Machine-learning estimates, not calculations

{"compound": "β-Ga₂O₃", "system": "nearest-neighbor Al_Ga–Ba_Ga pair", "method": "surrogate HSE06", "remark": "shallow levels aren't counted", "trap level Et − Ev (0/1−) [eV]": 1.31}